Surrogate-model predictions for possibly hypothetical materials (not simulated directly).

With ML-r²SCAN, we obtain for Pd3PtS4 (P4_2/m, No. 84) an electron effective mass of 0.53 electron masses.
Calculations on ZnAlRhO4 (Imma, No. 74) with ML-r2SCAN+U yield an electronic permittivity of 4.68.